Surrogate-model predictions

When Ge(111) deposited on SrO2(001) is calculated with ML-r2SCAN+rVV10, the work of separation is 1.47 J/m².
When A15 W(111) deposited on TiGa3(112) is calculated with ML-r2SCAN+rVV10, the work of separation is 4.34 J/m².
We ran ML-r2SCAN+rVV10 on Cmcm ScSi(010) on P63/mcm Zr5Si3(10-10) and found that its work of separation is 2.78 J/m².
We ran ML-r2SCAN+rVV10 on TiTc(111) deposited on NbRh3(100) and found that its work of separation is 4.66 J/m².
When InTe(100) deposited on Hf(10-10) is calculated with ML-r2SCAN+rVV10, the work of separation is 2.26 J/m².
We ran ML-r2SCAN+rVV10 on Pm-3m BaSnO3(110) on P4/nmm BiOBr(001) and found that its work of separation is 0.38 J/m².
When PtCoO2(01-12) deposited on ZnSe(110) is calculated with ML-r2SCAN+rVV10 (remark: this method failed a lab check: work of separation), the work of separation is 0.67 J/m².
We ran ML-r2SCAN+rVV10 on HfW2(111) deposited on AcH2(111) and found that its work of separation is 2.48 J/m².